Machine-learning estimates, not calculations

ML-predicted HSE06 gives the complex formed by a rhenium substitutional on silicon and an yttrium substitutional on silicon (ReSi–YSi) in β-trisilicon tetranitride (remark: shallow levels aren't counted) a (+1/+2) thermodynamic transition level below the conduction band edge of 5.75 eV.
ML-HSE06 predicts that the complex formed by interstitial nitrogen and interstitial nitrogen (Nᵢ–Nᵢ) in monoclinic hafnium dioxide (space group P2₁/c) (remark: shallow levels aren't counted) has a (+2/+4) thermodynamic transition level below the conduction band edge of 4.51 eV.
surrogate HSE06 gives the complex formed by arsenic on the boron site and a tungsten substitutional on boron (AsB–WB) in c-boron monoarsenide (remark: shallow levels aren't counted) a (0/+1) thermodynamic transition level below the conduction band edge of 0.52 eV.
ML-estimated HSE06 gives the complex formed by interstitial nitrogen and interstitial nickel (Nᵢ–Niᵢ) in elemental silicon-I (remark: shallow levels aren't counted) a (-1/0) thermodynamic transition level below the conduction band edge of 0.38 eV.